Compound  Space group  System  Method  Surface energy γ [J/m^2]
Pt4Zn5  I4/mmm  (301) surface  ML-r²SCAN  1.3
Co2As2O5  P21/m  (100) surface  ML-r²SCAN  0.2